# Machine-learning estimates for real and hypothetical materials

1. ordered CdSe₀.₂₅S₀.₇₅ [R3m, No. 160], N-on-Se substitution (N_Se): ML-HSE06 (remark: further charges may be stable) (-/0) charge transition level above the VBM 0.40 eV
2. ordered In₀.₂₅Al₀.₇₅N [Cm, No. 8], N-on-In antisite (N_In): ML-r2SCAN with HSE06 band edges (remark: further charges may be stable) (-/0) charge transition level above the VBM 2.32 eV
3. Mg2SiO4 [Fd-3m], C on O's site: ML-HSE06 (remark: further charges may be stable) (-/0) charge transition level above the VBM 4.42 eV
4. C₄H₆CuN₃ [I4̄2d, No. 122], H-site vacancy (V_H): ML-DD-RSH-CAM (remark: further charges may be stable) (-/0) charge transition level above the VBM 3.87 eV
5. ordered ZnTe₀.₂₅Se₀.₇₅ [R3m, No. 160], Pd-on-Zn substitution (Pd_Zn): ML-DD-RSH-CAM (remark: further charges may be stable) (-/0) charge transition level above the VBM 1.11 eV
6. Ba₈Ca₂V₆O₂₅ [P3, No. 143], Ba-on-Ca antisite (Ba_Ca): ML-r2SCAN with HSE06 band edges (remark: further charges may be stable) (-/0) charge transition level above the VBM 4.26 eV
7. ZnS [F-43m], S on Zn's site: ML-HSE06 (remark: further charges may be stable) (-/0) charge transition level above the VBM 2.05 eV
8. BaSr2F6 [I4/mmm], Na on Ba's site: ML-HSE06 (remark: further charges may be stable) (-/0) charge transition level above the VBM 1.34 eV
9. AuCuAl₂Te₄ [I4̄2m, No. 121], Cu-site vacancy (V_Cu): ML-r2SCAN+rVV10 with HSE06 band edges (remark: further charges may be stable) (-/0) charge transition level above the VBM 0.04 eV
10. TiSiO₄ [F4̄3m, No. 216], H interstitial (Hᵢ): ML-r2SCAN with HSE06 band edges (remark: further charges may be stable) (-/0) charge transition level above the VBM 5.00 eV
11. Sr(TaF6)2 [P1], Zr on Ta's site: ML-r2SCAN+rVV10 with HSE06 band edges (remark: further charges may be stable) (-/0) charge transition level above the VBM 2.92 eV
12. arsenopyrite FeAsS, Br-on-S substitution (Br_S): ML-r2SCAN with HSE06 band edges (remark: further charges may be stable) (-/0) charge transition level above the VBM 1.19 eV